Estimates, from a fitted model

Columns: ML-estimated band gap [eV]; ML-estimated Debye temperature [kelvins]
Rb2Cd0.96Ca0.04Se2O6 is 4.78 265
NaAlS2 is 4.34 315
SnZr0.5Ti0.5Se3 is 0.74 195
Zn0.97Ca0.03O is 3.28 415
Ba(InTe2)2 is 1.52 152
Na2NiSi3Se8 is 1.76 191
CaCu2P2O8 is 2.85 467
TlGa2CuSe4 is 1.49 218
Ag2NFO3 [Pnma] is 3.25 157
La1.6Nd0.4ZrS5 [Pnma] is 1.79 305
NaY(BrO3)4 is 5.18 268
RbNb3(SeO6)2 is 3.46 332
Zn0.06Cd0.94Se [P63mc] is 1.78 186
Rb2Hg2.7Ba0.3Se4 is 1.90 131
RbAl(SiO3)2 [P63mc] is 7.52 529
KGaS2 is 3.65 249
YbHO2 is 4.56 400
ZnHfAs2 is 0.66 274
Ca2Co5Si8O22F2 is 4.04 573
Te0.96W0.04O2 is 3.45 244
V2W0.9Te0.1O6 is 0.77 487
Ca2Ag0.1Li0.9SbS4 is 1.97 303
AgErNdS3 is 2.10 255
NaHgBiSe3 is 1.21 148